Machine-learning estimates for known or invented materials.

According to ML-r²SCAN, Si5Rh2Zn5 (space group C2/m) has a spectral width of the indefinite-permittivity range of 0.000 eV.
According to ML-r²SCAN, RbTeO3Br (space group P-1) (absolute temperature 300 K) has a median heat-carrier speed of 1.44 km s⁻¹.
At the ML-r²SCAN level, Pt3Al5 (space group C2/c) shows a spectral width of the indefinite-permittivity range of 0.000 eV.
At the ML-r²SCAN level, ordered Al0.5Ga0.5Sn (space group Cmcm) shows an energy of formation including the spin-orbit interaction of 0.16 eV per atom.